* Pt₃Al (space group I4/mmm), (112) surface plane: ML-RPBE RPBE adsorption energy of H -0.41 eV
* InP/In0.4375Al0.1875Ga0.375As0.875P0.125 on InP(110): ML-HSE06+SOC (remark: this method failed a lab check) band offset CBM(In₀.₄₃₇₅Al₀.₁₈₇₅Ga₀.₃₇₅As₀.₈₇₅P₀.₁₂₅) − CBM(InP) -0.09 eV
* Zr(0001)/monolayer GeSe junction: ML-r2SCAN+rVV10 unrelaxed work of adhesion 4.72 J/m2
* TbTa4Ni5Ge4 (space group Pnma): ML-r2SCAN G-modulus 93 GPa
* Li₃RbNb₄O₁₂ (space group C2), (201) surface plane: ML-r2SCAN surface formation energy 0.79 J/m2
* Ge₃O (space group Cmcm): ML-r2SCAN bulk modulus B 60 GPa
* non-crystalline ZnTeSnGaOx (Zn:Te:Sn:Ga = 57:21:17:5): ML-r2SCAN+rVV10 (remark: a learned potential made the glass) formation energy E_f -1.61 eV/atom
* Hf₃SiO₈ (space group I4̄2m), vanadium substitutional on Hf: ML-r2SCAN with HSE06 band edges (remark: further charges may be stable) (+/0) charge transition level above the VBM 2.31 eV
* Al₃Ge₂B₈Ir₂₁ (space group P4/nmm): ML-r2SCAN mean linear CTE at 300 K 6.9 10⁻⁶/K
* Bi(0001) on InTaO₄(1̄11): ML-r2SCAN+rVV10 with HSE06 band edges φ_Bn 2.02 eV
* monolayer GeSe on Ru(0001): ML-r2SCAN+rVV10 with HSE06 band edges (remark: this method failed a lab check) φ_Bn 0.81 eV
* Fe₃In (space group Pmmn), Fe/In site exchange, charge: 0: ML-r2SCAN formation energy of a close antisite pair 0.90 eV
* CsLiWO4·H2O (space group Pbca), neutral Cs vacancy, Cs-rich: ML-r2SCAN E_form 6.01 eV
* Mo₂C₃F₄₀ (space group C2), (112̄) surface plane: ML-r2SCAN+rVV10 surface formation energy 0.09 J/m2
* GdNi₂B₂ (space group I4/mmm), (112) surface plane: ML-PBEsol surface formation energy 1.91 J/m2
* Zn0.25Cd0.75Se/Cd0.625Mg0.375Se on In0.3125Al0.6875As0.875P0.125(001): ML-HSE06+SOC (remark: this method failed a lab check) band offset CBM(Cd₀.₆₂₅Mg₀.₃₇₅Se) − CBM(Zn₀.₂₅Cd₀.₇₅Se) 0.29 eV
* amorphous N59P24B11Ta6: ML-r2SCAN (remark: a learned potential made the glass) formation energy E_f -0.91 eV/atom
* La₂MgGe₂Rh₂ (space group Pnma): ML-r2SCAN bulk modulus B 89 GPa
* Rh₂Sb/BP(110) Schottky junction: ML-r2SCAN interface energy 1.03 J/m2
* HfC/Ga₂AsSb(001) Schottky junction: ML-r2SCAN interface energy 0.95 J/m2
* Ag2MgSnTe3S (space group Cm), at 300 K: ML-r2SCAN+rVV10 isotopically pure lattice thermal conductivity 0.78 W/m-K
* Rh₂CrP (space group I4/mmm): ML-r2SCAN ω_p 2.52 eV
* Ca₃CuAg₂ (space group Pnma): ML-r2SCAN ω_p 3.19 eV
* Ti₁₀Al₂₅Ag₉Au₆ (space group P4₂/mmc): ML-r2SCAN predicted bandgap energy 0.00 eV